Machine-learning estimates for known or invented materials (not simulated directly)

We ran ML-r²SCAN on ScY2Zn6 (Immm) and found that its plasma energy is 4.0 eV.
We ran ML-r²SCAN on Zr4Hf3 (P6_3/m) and found that its plasma energy is 3.3 eV.
When In4ScCa5 (P4/mmm) is calculated with ML-r²SCAN, the plasma energy is 4.3 eV.
We ran ML-r²SCAN on Fe4YAs12 (Im-3) and found that its plasma energy is 1.3 eV.
When Ag4Te3Sb2 (C2) is calculated with ML-r2SCAN+rVV10, the plasma energy is 1.5 eV.
We ran ML-r²SCAN on IrMnNaO6 (P-31c) and found that its plasma energy is 0.9 eV.
We ran ML-r²SCAN on La2ZrRh4Si3 (P-4m2) and found that its plasma energy is 2.9 eV.
When Ti2Sc2N3 (C2/m) is calculated with ML-r²SCAN, the plasma energy is 2.8 eV.
When Zr2PtAl (Amm2) is calculated with ML-r²SCAN, the plasma energy is 3.8 eV.
We ran ML-r²SCAN on TiTbSr2Si5 (P3) and found that its plasma energy is 1.9 eV.
We ran ML-r²SCAN on GaAg2Sc3 (P4/mmm) and found that its plasma energy is 4.0 eV.
We ran ML-r²SCAN on Y2Pd4CuGa3 (P-4m2) and found that its plasma energy is 4.6 eV.
We ran ML-r²SCAN on Nb3HfTe2C2 (P4/mmm) and found that its plasma energy is 4.0 eV.
We ran ML-r²SCAN on AlZrHf6N2 (P-6m2) and found that its plasma energy is 2.9 eV.
When Au4GeSb10 (R3m) is calculated with ML-r²SCAN, the plasma energy is 4.0 eV.
When TiSc6Sb2 (P-62m) is calculated with ML-r²SCAN, the plasma energy is 1.5 eV.
We ran ML-r²SCAN on Ca4Si2Ag2GeSb3 (Fmmm) and found that its plasma energy is 1.6 eV.
When MnCu6Ge (P-6m2) is calculated with ML-r²SCAN, the plasma energy is 4.5 eV.
When Ca4SiS2 (Cmmm) is calculated with ML-r2SCAN+rVV10, the plasma energy is 1.5 eV.
We ran ML-r²SCAN on Ti4Co25 (I-43m) and found that its plasma energy is 2.9 eV.
When AlCo2Zr2 (P3m1) is calculated with ML-r²SCAN, the plasma energy is 2.6 eV.
When ScCoBC (P4/nmm) is calculated with ML-r²SCAN, the plasma energy is 3.3 eV.
We ran ML-r²SCAN on Tl7MgLa2 (P-3m1) and found that its plasma energy is 4.0 eV.
When Sc3NiTi2In3 (P-62m) is calculated with ML-r²SCAN, the plasma energy is 1.8 eV.